Estimates, from a fitted model

# ML-estimated Poisson ratio; ML-estimated formation enthalpy [eV/at.]; ML-estimated Debye temperature [K]; ML-estimated thermal conductivity k [W/m·K]; ML-estimated bulk modulus [GPa]
Ni3.04Al0.616Ga0.264Ta0.08, 0.30 -0.38 453 19.5 185
Ti₂Nb₃C₂S₃ (space group Fm3̄m, cubic), 0.25 -1.16 447 13.5 143
Ru₃Ir₂, 0.26 -0.02 474 89 325
La₂Pd₇, 0.32 -0.73 275 56 126
Y₄N₂O₃, 0.27 -3.02 476 3.89 141
LaMnGa, 0.27 -0.44 225 2.52 52
Si2Pt, 0.31 -0.44 361 30.1 171